* LiTlMg4Zn2O8 (space group No. 139): ML-HSE predicted band gap 2.2 eV